Estimates for ideal, clean interfaces

tetragonal CaHCl(001) covered by cubic PbTiO3(100) was studied in ML-r²SCAN+rVV10, where its work of separation equals 0.6 J/m². Within ML-r²SCAN+rVV10, hexagonal NbAu2(11-20) covered by hexagonal LaZn5(10-10) is found to have a work of separation of 3.1 J/m². Fm-3m NiSi2(111) on P-3m1 TiTe2(0001) was studied in ML-r²SCAN+rVV10, where its work of separation equals 0.8 J/m². monoclinic Ga2S3(010) covered by NaCl-type GdSb(100) was studied in ML-r²SCAN+rVV10 (remark: this method failed a lab check: work of separation), where its work of separation equals 0.8 J/m². orthorhombic BaPdS2(110) covered by fcc Cu(110) was studied in ML-r²SCAN+rVV10 (remark: this method failed a lab check: work of separation), where its work of separation equals 1.2 J/m². Pnma ZrPtGe(001) on P63/mmc Hf(10-11) was studied in ML-r²SCAN+rVV10, where its work of separation equals 4.3 J/m². P6322 Ni3N(0001) on Pmn21 Ag3AsS4(010) was studied in ML-r²SCAN+rVV10 (remark: this method failed a lab check: work of separation), where its work of separation equals 2.2 J/m². WC-type ZrTe(11-20) covered by trigonal SiTe2(0001) was studied in ML-r²SCAN+rVV10, where its work of separation equals 1.8 J/m². Within ML-r²SCAN+rVV10, antifluorite Ir2P(111) covered by hexagonal Pt2B(0001) is found to have a work of separation of 3.6 J/m². Within ML-r²SCAN+rVV10, cubic NbRuSb(100) covered by cubic ZnGa2O4(100) is found to have a work of separation of 2.4 J/m². Within ML-r²SCAN+rVV10, P3221 SiO2(10-10) on R-3m LiCoO2(0001) is found to have a work of separation of 1.4 J/m². Within ML-r²SCAN+rVV10, C2/m Ni3Sn4(001) on Fm-3m Ag(110) is found to have a work of separation of 1.8 J/m². Within ML-r²SCAN+rVV10, orthorhombic Cu3Sn(100) covered by B2 NdCd(110) is found to have a work of separation of 2.1 J/m². tetragonal MoO2(001) covered by tetragonal Ta2Si(101) was studied in ML-r²SCAN+rVV10, where its work of separation equals 3.3 J/m². orthorhombic PtSi(101) covered by cementite-type Cr3C(011) was studied in ML-r²SCAN+rVV10, where its work of separation equals 3.9 J/m². hexagonal K3Bi(10-10) covered by hexagonal Tb(0001) was studied in ML-r²SCAN+rVV10 (remark: this method failed a lab check: work of separation), where its work of separation equals 0.7 J/m².